ML estimates for materials that may not exist:

Formula	Symmetry	Method	Electron-phonon resistivity at 300 K [micro-ohm cm]
Sn2GeSiTe2	Pccm	ML-DFT (r2SCAN)	52
SrRh3Ge	P4mm	ML-DFT (r2SCAN)	27
ScCoPtGa intermetallic	F-43m	ML-PBEsol + spin-orbit coupling	22
TiZn3 intermetallic	R-3m	ML-DFT (r2SCAN)	31
OsSn2Ni2In4Mg4	P3m1	ML-DFT-PBEsol	24
Ca2Pd7Al12 intermetallic	P-6	ML-DFT (r2SCAN)	27
Sr6Zn9In3Ga4Sn8	P-31m	ML-DFT (r2SCAN)	44
CaNbN2 (calcium niobium nitride)	R-3m	ML-DFT (r2SCAN)	67
LiCa4	I4/mmm	ML-DFT (r2SCAN)	14
Zr3SiC	Cmcm	ML-DFT (r2SCAN)	33
VCo2CuSe6 (vanadium cobalt copper selenide)	P-1	ML-DFT-PBEsol	126
Ti9Al15V15Ge2 (titanium aluminum vanadium germanide)	P6/mmm	ML-DFT (r2SCAN)	137
SnZn3La5Sb3As3	P4	ML-PBEsol + spin-orbit coupling	52
Ir4Fe2V2TiMg3	P-3m1	ML-DFT (r2SCAN)	33
DyCoZn5 intermetallic	P4/mmm	ML-DFT (r2SCAN)	27
IrCo5Au4 intermetallic	Cmmm	ML-DFT (r2SCAN)	11
NbAuPd intermetallic	I4/mcm	ML-DFT (r2SCAN)	15
BaSiNi7P5	P4/mmm	ML-DFT (r2SCAN)	35
LaNiAu3 intermetallic	Immm	ML-DFT (r2SCAN)	30
ScTe3 (scandium telluride)	Cmcm	ML-DFT-PBEsol	21
Rh2Ir2Cr2ZnAl	P4/nmm	ML-DFT (r2SCAN)	41
SrHg2 intermetallic	P6/mmm	ML-DFT (r2SCAN)	28
Hf4Cd2N (hafnium cadmium nitride)	Fd-3m	ML-DFT (r2SCAN)	125
Ac4TeSeS2	Pnnm	ML-PBEsol + spin-orbit coupling	30